Within ML-r2SCAN+rVV10, amorphous Ge34Si33Au33 oxide (remark: a learned potential made the glass) is found to have a Young modulus of 52.7 GPa.
Within ML-r2SCAN+U, Be3 Mn2 O9 Zr1 (P63/mmc) (remark: without LO-TO splitting) is found to have a highest Γ-point phonon frequency of 971 cm⁻¹.
amorphous Pb81Cu19 oxide was studied in ML-r2SCAN+rVV10 (remark: a learned potential made the glass), where its Young modulus equals 32.3 GPa.
Within ML-r2SCAN+rVV10, glassy titanium tantalum magnesium oxide (Ti0.74Ta0.15Mg0.11O1.965) (remark: a learned potential made the glass) is found to have a volumetric mass density of 4.69 g cm⁻³.
CaMg4Te5 (C2/m) was studied in ML-r2SCAN+rVV10, where its shear modulus equals 30.9 GPa.
holmium tantalate (HoTaO4) (P2/c) (at 300 kelvin) was studied in ML-r2SCAN, where its isotopically pure lattice thermal conductivity equals 6.7 W m⁻¹ K⁻¹.
CuSbF5 (P3m1) was studied in ML-r2SCAN+rVV10, where its K0 equals 31.8 GPa.
Within ML-r2SCAN+rVV10, orthorhombic LaOS(110) with a cubic BP(111)B overlayer (remark: this method failed a lab check) is found to have a work per unit area to separate the interface into two free surfaces of 1.22 J/m^2.